Predictions of a model fitted to DFT for materials that may not exist (not calculations):

an Y(0001) contact to single-layer BiOCl was studied in ML-r²SCAN+rVV10 with HSE06 band edges (remark: this method failed a lab check), where its n-SBH equals 0.33 eV. Within ML-r²SCAN+rVV10 with HSE06 band edges, monolayer TiS3 on Pt(100) (remark: this method failed a lab check) is found to have an n-SBH of 0.18 eV. Within ML-r²SCAN+rVV10 with HSE06 band edges, monolayer Bi2Te3 on Pd(100) (remark: this method failed a lab check) is found to have an n-SBH of -0.38 eV. a NiTe₂ contact to single-layer α-In₂Se₃ (tetrahedral In down) was studied in ML-r²SCAN+rVV10 with HSE06 band edges (remark: this method failed a lab check), where its n-SBH equals 0.60 eV. Within ML-r²SCAN+rVV10 with HSE06 band edges, a Fe(110) contact to single-layer ZrNCl (remark: this method failed a lab check) is found to have an n-SBH of 0.07 eV. a PtTe₂ contact to single-layer MoSe₂ was studied in ML-r²SCAN+rVV10 with HSE06 band edges (remark: this method failed a lab check), where its n-SBH equals 0.62 eV. Within ML-r²SCAN+rVV10 with HSE06 band edges, a Mg(0001) contact to single-layer ZrSe₂ (remark: this method failed a lab check) is found to have an n-SBH of 0.23 eV. a Tl(0001) contact to single-layer ZrSe₂ was studied in ML-r²SCAN+rVV10 with HSE06 band edges (remark: this method failed a lab check), where its n-SBH equals 0.21 eV.